Compound & Symmetry & Functional & Remark & Predicted band gap [eV] \\
\hline
In3AsS6 & C2 & ML-r2SCAN+rVV10 & - & 1.24 \\
La$_{2}$Pu$_{4}$Sc$_{3}$Ga$_{6}$ & P2/c & ML-r2SCAN & - & 0.00 \\
Pd$_{5}$BiS$_{2}$ & I4/mmm & ML-r2SCAN+rVV10 & - & 0.00 \\
MnAsO$_{2}$ & P$\bar{1}$ & ML-r2SCAN+U & - & 0.00 \\
La$_{3}$Pd$_{4}$Ag$_{2}$ & P$\bar{6}$m2 & ML-r2SCAN & - & 0.00 \\
Ca4Cu2Au5 & I4/mmm & ML-r2SCAN & - & 0.00 \\
LaCeO$_{2}$S & P3m1 & ML-r2SCAN & - & 0.55 \\
Ba$_{12}$Mg$_{6}$Sb$_{4}$As$_{2}$S$_{9}$ & C2/m & ML-r2SCAN+rVV10 & - & 1.09 \\
Pd8Pt3F & C2 & ML-r2SCAN & - & 0.00 \\
CaMg$_{2}$Cl$_{6}$ & P$\bar{3}$1m & ML-r2SCAN+D4 & - & 6.30 \\
Mo$_{2}$ZnSi$_{2}$ & P4/mbm & ML-r2SCAN & - & 0.00 \\
Ir5Si11 & Im-3m & ML-r2SCAN & - & 0.00 \\
HgCdTeS & Cc & ML-r2SCAN & - & 0.34 \\
BeSc$_{2}$TiO$_{6}$ & Pnma & ML-r2SCAN0 & - & 6.46 \\
FrAl$_{2}$I$_{6}$F & Pa$\bar{3}$ & ML-r2SCAN & - & 3.89 \\
La$_{2}$Pt & P6/mmm & ML-r2SCAN & - & 0.00 \\
Sr2InTeSe5 & Cmc21 & ML-r2SCAN+rVV10 & - & 0.00 \\
Zr$_{9}$NiSn$_{6}$ & Cm & ML-r2SCAN+rVV10 & - & 0.00 \\
YSc$_{2}$Fe$_{2}$P$_{3}$O$_{15}$ & P2$_{1}$ & ML-r2SCAN+U & - & 2.70 \\
Ca$_{5}$Tb$_{4}$Ge$_{10}$ & Cmmm & ML-r2SCAN & 4f levels left out & 0.00 \\
Ge$_{6}$H$_{16}$N$_{2}$O$_{6}$ & C222$_{1}$ & ML-r2SCAN+rVV10 & - & 3.52 \\
Y$_{3}$Hf$_{6}$Th$_{14}$AlO$_{46}$ & P2$_{1}$/m & ML-r2SCAN+D4 & - & 4.40 \\
LaTh$_{4}$Te$_{6}$ & Cmcm & ML-r2SCAN+rVV10 & - & 0.00 \\
Ba3La8AuF32 & Cm & ML-PBEsol & - & 0.88 \\